Surrogate-model predictions

compound & method & remark & W$_{sep}$ [J m⁻²] \\
\hline
Fm-3m Li2Te(111) on F-43m ZnSe(100) & ML-r2SCAN+rVV10 & - & 0.61 \\
film of PtIn$_{2}$(110) on CuGaSe$_{2}$(110) & ML-r2SCAN+rVV10 & this method failed a lab check: work of separation & 0.9 \\
film of La$_{2}$GeI$_{2}$(0001) on GaAs(110) & ML-r2SCAN+rVV10 & - & 0.2 \\
B-terminated aluminium diboride-type MgB$_{2}$(0001)–Zr(0001) interface & ML-r2SCAN+rVV10 & this method has passed no lab check, and failed one on pairs that react & 7.59 \\
film of Ti$_{2}$N(110) on tetragonal YSi$_{2}$(101) & ML-r2SCAN+rVV10 & - & 3.8 \\
Pm-3m TmAu(100) on I41md NbP(001) & ML-r2SCAN+rVV10 & - & 3.4 \\
film of GeSe(100) on AgInSe$_{2}$(110) & ML-r2SCAN+rVV10 & - & 0.31 \\
film of BaHCl(001) on NaF(100) & ML-r2SCAN+rVV10 & - & 0.33 \\
film of A15 W(110) on Sr$_{2}$SnS$_{4}$(100) & ML-r2SCAN+rVV10 & this method failed a lab check: work of separation & 2.36 \\
wurtzite-type GaN(10$\bar{1}$0)–Fe(110) interface & ML-r2SCAN+rVV10 & this method failed its lab check & 2.77 \\
film of Cr(100) on Si(110) & ML-r2SCAN+rVV10 & this method failed a lab check: work of separation & 3.14 \\
film of CsICl$_{2}$(01$\bar{1}$2) on HfS$_{2}$(0001) & ML-r2SCAN+rVV10 & - & 0.16 \\
film of ScGe(001) on K$_{2}$Pt(110) & ML-r2SCAN+rVV10 & this method failed a lab check: work of separation & 1.36 \\
film of TaGe$_{2}$(10$\bar{1}$1) on Rh(111) & ML-r2SCAN+rVV10 & - & 3.93 \\
film of TaNi$_{3}$(010) on BP(110) & ML-r2SCAN+rVV10 & this method failed a lab check: work of separation & 3.84 \\
film of Nb(111) on Ta$_{2}$AlC(0001) & ML-r2SCAN+rVV10 & - & 4.59 \\
Fm-3m CoSi2(110) on Fd-3m LaRh2(100) & ML-r2SCAN+rVV10 & - & 3.7 \\
Mg(0001) on Ca-ended CaTiO3(010) (orthorhombic perovskite structure) & ML-r2SCAN+rVV10 & this method failed a lab check: a work of adhesion's change between two substrates & 0.74 \\
film of Nb$_{3}$B$_{2}$(100) on YPd$_{3}$(100) & ML-r2SCAN+rVV10 & - & 4.19 \\
molybdenum disilicide-type MoSi$_{2}$(001)–Sc(0001) interface & ML-r2SCAN+rVV10 & this method has passed no lab check, and failed one on pairs that react & 3.9 \\
CuZn(110) on PbWO4(001) (scheelite structure) & ML-r2SCAN+rVV10 & this method failed a lab check: a work of adhesion's change between two substrates & 0.53 \\
film of Cu$_{3}$Ge(100) on Nb$_{3}$Se$_{4}$(11$\bar{2}$0) & ML-r2SCAN+rVV10 & - & 1.11 \\
film of V$_{3}$B$_{2}$(201) on cubic La$_{2}$O$_{3}$(110) & ML-r2SCAN+rVV10 & this method failed a lab check: work of separation & 1.85 \\
Pm-3m HfIr3(100) on Fm-3m Co2FeAl(100) & ML-r2SCAN+rVV10 & - & 6.43 \\